Estimates, from a fitted model

Columns: ML-estimated lattice thermal conductivity [W/(m K)]; ML-estimated volume per atom [Å³ per atom]; ML-estimated bulk modulus [GPa]
NAs2 = 10 18.45 39
lanthanum iron nickel antimonide (La0.89Fe3.88Ni0.12Sb12.02) = 1.4 22.4 90
yttrium europium ruthenium antimonide (Y0.141Eu0.799Ru4Sb12.08) (No. 204) = 1.7 23.6 100
Rb7TaAs4 = 0.48 37.4 17
lanthanum beryllium nitride (LaBe6N5) = 11 9.01 160
NbSnPd2 intermetallic = 1.6 16.61 160
cesium magnesium phosphide (CsMgP) = 2.4 29.2 25
Zn6As7 = 1.9 19.87 69
AsNiTa = 5.3 14.10 190
ordered In0.5Al0.5 = 4.3 21.5 54
BaNa4P2 = 1.1 26.1 31
AuNi0.96Co0.04Ga2 = 1.8 15.14 130
RbS2As = 0.9 29.3 14
cerium ytterbium nitride (Ce3YbN5) = 5.7 15.27 140
V5Al3 intermetallic = 15 14.37 140
silver rhodium zinc selenide (Ag0.64RhZn0.36Se2) = 1.6 19.77 90
cerium copper silver arsenide (CeCu0.36Ag0.75As2) (No. 129) = 2.1 21.3 80
Bi2AgPt intermetallic = 1.5 23.6 90
Ho0.8Tm0.2ZrSb = 4.8 24.6 80
calcium magnesium phosphide (Ca10Mg2P9) = 2.1 23.5 53
CaNdSeN = 4.6 21.3 80
lithium lanthanum selenide (LiLaSe2) = 1.8 25.0 44
Sb6AsPt (No. 204) = 1.4 26.4 70
Ce2Ca5Sb6 = 1.5 30.9 48
SnSbTe3 = 0.57 32.2 35
R-3m KAg4Sb2 = 0.48 24.4 39
Cd6Cu3Te3Se4S2 = 1.9 25.7 53
P-3m1 BaCa2Sb2 = 2.3 38.0 30
PbY intermetallic (No. 225) = 4.9 28.3 59
strontium titanium indium antimonide (SrTiIn2Sb4) = 1.2 29.2 41
aluminum iron silicide (Al6FeSi) = 2.6 15.19 110
P-1 CaAsP2 = 2.7 21.2 50